Properties predicted by machine learning (not calculations):

[ML-r2SCAN] Ca2Pb2Mg2WTeO12 (space group P1), temperature: 300: mean lattice thermal conductivity with one isotope of each element at 300 K by the Boltzmann equation in r2SCAN = 1.58 W/(m K)
[ML-r2SCAN+rVV10] Hg4SeS3 (space group P3121): mean lattice thermal conductivity with one isotope of each element at 300 K by the Boltzmann equation in r2SCAN = 0.73 W/(m K)
[ML-r2SCAN] CdSnF6 (space group R-3), temperature: 300 K: isotopically pure lattice thermal conductivity = 2.19 W/(m K)
[ML-r2SCAN+rVV10] Zn5In2S8 (space group C2): mean lattice thermal conductivity with one isotope of each element at 300 K by the Boltzmann equation in r2SCAN = 9.7 W/(m K)
[ML-r2SCAN] Ca(PF6)F (space group P-1), temperature: 300 K: isotopically pure lattice thermal conductivity = 1.35 W/(m K)
[ML-r2SCAN+U+rVV10] V2InSiO6 (space group Pmn21), temperature: 300 K: isotopically pure lattice thermal conductivity = 4.6 W/(m K)
[ML-r2SCAN+rVV10] SrBeI4 (space group I41/a): mean lattice thermal conductivity with one isotope of each element at 300 K by the Boltzmann equation in r2SCAN = 0.73 W/(m K)
[ML-r2SCAN] AlInP2S8 (space group I-4), temperature: 300 K: isotopically pure lattice thermal conductivity = 2.08 W/(m K)
[ML-r2SCAN+rVV10] RhTeBrCl (space group P-1): mean lattice thermal conductivity with one isotope of each element at 300 K by the Boltzmann equation in r2SCAN = 3.9 W/(m K)
[ML-r2SCAN] Cs3Nb(O2)4 (space group I-42m): mean lattice thermal conductivity with one isotope of each element at 300 K by the Boltzmann equation in r2SCAN = 0.67 W/(m K)
[ML-r2SCAN] Sr2BN2H (space group Pnma), at 300 K: isotopically pure lattice thermal conductivity = 3.4 W/(m K)
[ML-r2SCAN] Al4As3Sb (space group P-43m): mean lattice thermal conductivity with one isotope of each element at 300 K by the Boltzmann equation in r2SCAN = 53 W/(m K)
[ML-r2SCAN] AlZn4In2GaS10 (space group R-3), temperature: 300 K: isotopically pure lattice thermal conductivity = 4.5 W/(m K)
[ML-r2SCAN+rVV10] Sr5CaTe6 (space group C2/m): mean lattice thermal conductivity with one isotope of each element at 300 K by the Boltzmann equation in r2SCAN = 7.3 W/(m K)
[ML-r2SCAN] MgBe2O3 (space group Imm2), temperature: 300: mean lattice thermal conductivity with one isotope of each element at 300 K by the Boltzmann equation in r2SCAN = 52 W/(m K)
[ML-r2SCAN+U] Ni3TeO6 (space group P21/c), at 300 K: isotopically pure lattice thermal conductivity = 7.5 W/(m K)
[ML-r2SCAN+U] CuSnSiO5 (space group P-1), temperature: 300 K: isotopically pure lattice thermal conductivity = 8.6 W/(m K)
[ML-r2SCAN+rVV10] BiZnO2Br (space group C2/m), temperature: 300 K: isotopically pure lattice thermal conductivity = 2.24 W/(m K)
[ML-r2SCAN+rVV10] CaTl2Te4 (space group C2/m), temperature: 300 K: isotopically pure lattice thermal conductivity = 0.62 W/(m K)
[ML-r2SCAN] K2Gd4O9 (space group C2/m): mean lattice thermal conductivity with one isotope of each element at 300 K by the Boltzmann equation in r2SCAN = 3.5 W/(m K)
[ML-r2SCAN] BiCrO4 (space group Immm), at 300 K: isotopically pure lattice thermal conductivity = 4.3 W/(m K)
[ML-r2SCAN+rVV10] Lu2MnS4 thiospinel, temperature: 300 K: isotopically pure lattice thermal conductivity = 7.8 W/(m K)
[ML-r2SCAN+U] In5O8 (space group C2/m), temperature: 300 K: isotopically pure lattice thermal conductivity = 5.3 W/(m K)
[ML-r2SCAN] Sr2Ca2NF5 (space group Immm), temperature: 300 K: isotopically pure lattice thermal conductivity = 3.16 W/(m K)